Estimates, from a fitted model

# ML-estimated fundamental gap [electron volts]; ML-estimated bulk modulus [GPa]
Ag2Ge0.92Sn0.08Te3: 0.28 35
Cs2In4FeTe8: 1.2 18
K6Ta3.12Nb0.88S22: 1.9 19
Se0.8S0.2: 2.0 14
Cu3NbS3.94Se0.06: 2.6 43
Ge1 K1 Se4 Y1: 2.2 24
SrMn2Co2O8: 1.2 90
Sn6Te10Pb: 0.26 34
As2 Be1 Sn1: 1.2 70
NaAlTe7O16: 3.9 43
Ge0.1B0.9: 1.8 160
BaGdAgS3: 2.5 55
tetragonal Al2 Mg1 Se4 [I-4]: 3.8 42
Ca2NdTaO6: 4.5 140
Cs1 In1 Mo2 O8: 4.1 25
K5 Sb3 Si1: 1.2 17
Ba3Sn0.32Bi2.68Se8: 0.8 39
N1 Si3: 1.1 100
Ba1 F1 I1 V1: 1.7 40
Cu1.7Ag0.3PbSnSe4: 1.0 41
Ge6 N2 O12 Sr3: 4.4 80
MnO0.97F0.03: 4.0 150
ordered In0.5Al0.5YO3: 4.7 170
CsPbI1.35Cl1.65: 2.2 16
As1 Ge1 K1 S5: 2.4 19
Sr3SbN0.95O0.05: 1.1 52
K5AgTe4O15: 2.9 61
MnCl3.2I0.8: 2.7 15
Ga0.56Sb1.44Te0.3: 0.49 41
orthorhombic Cs1.92K0.08VAgS4 [Fddd]: 1.8 18
As2 O2 S3 Sr2: 2.7 37
TlIr0.85Cr0.15PtSe4: 0.77 45